Estimated by a model fitted to DFT

formula; functional; remark; result
film of trigonal HfSe2(0001) on trigonal MgI2(0001); estimated r2SCAN+rVV10; -; separation work 0.21 J m-2
film of rhombohedral Ni3C(01-12) on cubic BeS(110); estimated r2SCAN+rVV10; this method failed a lab check: work of separation; separation work 1.59 J m-2
film of trigonal ZrTe2(0001) on cubic Cs2PtCl6(111); estimated r2SCAN+rVV10; this method failed a lab check: work of separation; separation work 0.19 J m-2
film of B2 TiRe(110) on trigonal BaMg2As2(10-11); estimated r2SCAN+rVV10; this method failed a lab check: work of separation; separation work 1.67 J m-2
film of trigonal Ti3O(0001) on hexagonal AlN(10-10); estimated r2SCAN+rVV10; this method failed a lab check: work of separation; separation work 3.6 J m-2
P6/mmm CoSn(20-21) on P4/mbm RbAlF4(100); estimated r2SCAN+rVV10; this method failed a lab check: work of separation; separation work 0.3 J m-2
film of orthorhombic Ni2Ge(001) on hexagonal ZrB2(10-11); estimated r2SCAN+rVV10; -; separation work 4.09 J m-2
Fm-3m LaH2(111) on C2/m As2Te3(100); estimated r2SCAN+rVV10; this method failed a lab check: work of separation; separation work 1.5 J m-2
film of zircon-type CaCrO4(101) on rhombohedral GaF3(10-14); estimated r2SCAN+rVV10; -; separation work 0.97 J m-2
film of cubic Ca(110) on rhombohedral Ni3C(01-12); estimated r2SCAN+rVV10; -; separation work 2.87 J m-2
film of fcc Al(111) on cubic NiMnSb(110); estimated r2SCAN+rVV10; -; separation work 2.09 J m-2
film of tetragonal Zr5Te4(110) on hexagonal CaP(10-10); estimated r2SCAN+rVV10; this method failed a lab check: work of separation; separation work 1.58 J m-2
film of antifluorite Rh2P(100) on orthorhombic LiC(011); estimated r2SCAN+rVV10; this method failed a lab check: work of separation; separation work 2.44 J m-2
film of cubic YIr2(100) on hexagonal MoS2(0001); estimated r2SCAN+rVV10; this method failed a lab check: work of separation; separation work 1.45 J m-2
Ce(001)–WSi-terminated W5Si3(110) (W5Si3 structure) interface; estimated r2SCAN+rVV10; this method has passed no lab check, and failed one on pairs that react; ideal work of separation (W_sep) 3.36 J m-2
Ir(111)–ZnWO4(010) (wolframite structure) interface; estimated r2SCAN+rVV10; this method failed a lab check: a work of adhesion's change between two substrates; ideal work of separation (W_sep) 1.03 J m-2
film of orthorhombic TaVO5(010) on rhombohedral NaYS2(0001); estimated r2SCAN+rVV10; -; separation work 0.59 J m-2
Pm-3m LaSn3(100) on Fm-3m ZrC(100); estimated r2SCAN+rVV10; -; separation work 2.22 J m-2
film of orthorhombic Co2Si(101) on cubic MgAg(110); estimated r2SCAN+rVV10; -; separation work 2.8 J m-2
film of WC-type ZrTe(10-10) on tetragonal TiH2(101); estimated r2SCAN+rVV10; -; separation work 0.71 J m-2
film of cubic AlAs(110) on orthorhombic Sb2Se3(100); estimated r2SCAN+rVV10; -; separation work 0.45 J m-2
film of orthorhombic Bi2SiO5(110) on orthorhombic BaCu2Se2(100); estimated r2SCAN+rVV10; -; separation work 0.99 J m-2
film of tetragonal WB(001) on AuCu3-type TmIn3(110); estimated r2SCAN+rVV10; -; separation work 2.54 J m-2
film of marcasite-type NiSb2(010) on rock-salt KF(100); estimated r2SCAN+rVV10; this method failed a lab check: work of separation; separation work 0.22 J m-2
film of tetragonal Sn(110) on hexagonal BaAg5(10-10); estimated r2SCAN+rVV10; -; separation work 1.49 J m-2
P41212 SiO2(100) on P-4m2 InGaP2(100) [zincblende (110)]; estimated r2SCAN+rVV10; -; separation work 1.79 J m-2
film of marcasite-type CuSe2(010) on cubic ScNiBi(110); estimated r2SCAN+rVV10; this method failed a lab check: work of separation; separation work 1.57 J m-2
film of cubic HfW2(111) on tetragonal TiH2(101); estimated r2SCAN+rVV10; -; separation work 4.45 J m-2
film of orthorhombic Nb2B3(010) on MoSi2-type OsAl2(001); estimated r2SCAN+rVV10; this method failed a lab check: work of separation; separation work 4.82 J m-2
film of antiperovskite Ti3AlN(100) on defect chalcopyrite ZnIn2Te4(001); estimated r2SCAN+rVV10; this method failed a lab check: work of separation; separation work 1.86 J m-2
AgMg(110)–Sn-terminated Zr2SnC(0001) (211 MAX structure) interface; estimated r2SCAN+rVV10; this method has passed no lab check, and failed one on pairs that react; ideal work of separation (W_sep) 1.96 J m-2
film of cubic ScS(100) on trigonal Sc2C(01-11); estimated r2SCAN+rVV10; -; separation work 1.11 J m-2